These calculated values have been blurred a little, so none is exact.

For Pa-3 RuS2(100) on Fd-3m Si(100), we find the approximate r2SCAN+rVV10 with HSE06 band edges conduction band discontinuity ΔE_c (positive if higher in RuS₂) to be -0.71 eV.
The approximate r2SCAN+rVV10 with HSE06 band edges value of the conduction band discontinuity ΔE_c (positive if higher in FeSi) for P213 FeSi(110) on F-43m HfPdSn(110) is about 0.4 eV.
In the case of GdGaO₃(100) on CeO₂(110) (remark: 4f levels left out), the conduction band discontinuity ΔE_c (positive if higher in GdGaO₃) from approximate r2SCAN+rVV10 with HSE06 band edges is about 0.88 eV.
[approximate r2SCAN+rVV10 with HSE06 band edges] The conduction band discontinuity ΔE_c (positive if higher in Zr₃GeO₈) for Zr₃GeO₈(001) on Gd₂Ti₂O₇(100) (remark: 4f levels left out) is 1.70 eV.
According to approximate r2SCAN+rVV10 with HSE06 band edges, the conduction band discontinuity ΔE_c (positive if higher in Si₃N₄) for trigonal Si₃N₄(101̄0) on cubic C(110) equals about 0.5 eV.
The conduction band discontinuity ΔE_c (positive if higher in Ba₂HfS₄) obtained with approximate r2SCAN+rVV10 with HSE06 band edges for I4/mmm Ba2HfS4(110) on P-3m1 Ag2BaS2(10-11) is -1.10 eV.
Result for LaAsTe(001) on Bi₂Al₄O₉(001), approximate r2SCAN+rVV10 with HSE06 band edges level, conduction band discontinuity ΔE_c (positive if higher in LaAsTe): about -1.50 eV.
Approximate r2SCAN+rVV10 with HSE06 band edges conduction band discontinuity ΔE_c (positive if higher in Rb₂S) for Fm-3m Rb2S(110) on P4/nmm BiOF(001): 0.65 eV.
